Ca2Ta2O7 (Fd-3m), interstitial H by ML-r²SCAN, against HSE06's band edges -> deepest defect level measured from the nearest band edge 0.62 eV
CrPd6Al (P4/mmm) by ML-DFT (r2SCAN) -> absorptive part ε2 of the interband dielectric function averaged from 800 to 2500 nm 48.7